Machine-learning estimates, not calculations

diamond, nearest-neighbor pair of a N_i interstitial and phosphorus replacing a carbon atom by surrogate HSE06 -> binding energy for P_C(+1) + N_i(+1) → P_C–N_i(+2) -0.98 eV
zinc-blende CdTe, Br(i) carrying total charge -1 by estimated r2SCAN -> migration enthalpy 0.82 eV
zinc-blende ZnS, substitutional Ti on the Zn site and the C-on-Zn substitution on neighbouring sites by ML-estimated HSE06 -> binding energy of the complex formed via C_Zn(-2) + Ti_Zn(0) → C_Zn–Ti_Zn(-2) 0.64 eV
wurtzite AlN, Mg_Al-Si_N complex by ML-HSE06 -> neutral-state association energy 2.23 eV
θ-Al2O3, C in interstitial configuration, q = 0 by surrogate r2SCAN -> rate-limiting migration barrier 1.57 eV
β-Si3N4, C in place of one Si atom paired with Ta replacing a Si atom by surrogate HSE06 (remark: shallow levels aren't counted) -> (-3/-5) level measured from the valence band maximum 5.78 eV
GaN in P63mc, Fe_Ga-V_Ga pair in charge state +2, wurtzite by ML-r2SCAN -> rate-limiting migration barrier 2.64 eV
diamond cubic Si, defect pair of a substitutional Zn dopant and a vanadium interstitial by ML-estimated HSE06 hybrid DFT -> binding energy (positive if they attract) (Fermi level at mid-gap) 1.96 eV
β-Ga2O3, Sn on Ga's site next to interstitial N by ML-predicted HSE06 -> E_B (neutral) 1.9 eV
4H-SiC, first-neighbour pair formed by B on the C sublattice and Zr occupying one Si site by surrogate HSE06 -> binding energy (positive if they attract) (B_C(0) + Zr_Si(0) → B_C–Zr_Si(0)) 0.49 eV
bulk 2H-MoS2, nearest-neighbor pair of an O atom at an interstitial site and a Fe interstitial by ML-predicted HSE06 -> binding energy of the pair in charge state +1 0.21 eV
zinc-blende InP in F-43m, Mg on the In sublattice adjacent to a single Ti atom replacing In by ML-predicted HSE06 -> pair binding energy for a Fermi level at the conduction band's bottom 0.02 eV
zinc-blende BAs, Ca at a B site next to Ni on the B site by ML-HSE06 -> binding energy at E_F = the valence band's top 0.37 eV
HfSiO4, interstitial N atoms in charge state +1, zircon-type by ML-HSE06 -> migration barrier 2.02 eV
zinc-blende AlAs in F-43m, Si on Al's site next to Ta on Al's site by ML-HSE06 -> binding energy (positive if they attract) (Si_Al(+1) + Ta_Al(+2) → Si_Al–Ta_Al(+3)) -0.66 eV
α-quartz SiO2, one N atom in an interstitial position next to the Te-on-O substitution by ML-predicted HSE06 -> pair binding energy (Te_O(0) + N_i(+1) → Te_O–N_i(+1)) 1.83 eV
Hf0.5Zr0.5O2 in hafnia's polar orthorhombic form, with Hf and Zr in alternate (001) planes, interstitially diffusing N carrying total charge +5 by estimated r2SCAN -> migration barrier 1.6 eV
monoclinic ZrO2, Al_Zr-W_Zr complex by ML-estimated HSE06 -> stabilization energy of the pair in Al_Zr(-1) + W_Zr(+2) → Al_Zr–W_Zr(+1) 0.74 eV
rhombohedral LaAlO3, F on O's site next to Na on La's site by ML-HSE06 -> binding energy (attraction positive) for F_O(+1) + Na_La(0) → F_O–Na_La(+1) 0.3 eV
anatase TiO2, V_Ti defect next to Sb occupying one Ti site by ML-predicted HSE06 (remark: shallow levels aren't counted) -> +1/-3 thermodynamic level (from VBM) 1.8 eV
crystalline InGaZnO4, with Ga and Zn ordered in rows, complex of an In_O substitution and Sn in place of one In atom by ML-predicted HSE06 -> binding energy (positive if they attract) (In_O(+3) + Sn_In(+1) → In_O–Sn_In(+4)) -0.89 eV
CuAu-I ordered InGaAs2 in P-4m2, nearest-neighbour pair of a single Mg atom replacing Ga and the C_As substitutional defect, an ordered alloy by estimated HSE06 -> binding energy (positive if they attract) (Fermi level at mid-gap) -0.14 eV
cubic BN, Y_B-F_i complex by ML-HSE06 (remark: shallow levels aren't counted) -> E(+1/0) − E_VBM 1.35 eV
polar orthorhombic HfO2, Ti interstitial carrying total charge +3 by ML-predicted r2SCAN -> migration barrier 2.78 eV